Calculated results with some random noise added

Task: estimate the approximate hybrid DFT (HSE06) result for Ba on Hf's site next to interstitial Cu in monoclinic HfO2 (P21/c) (remark: the host may rearrange around Ba_Hf(0)).
Answer: association energy for Ba_Hf^0 + Cu_i^+2 ⇌ (Ba_Hf–Cu_i)^+2 (positive means attraction) 0.01 eV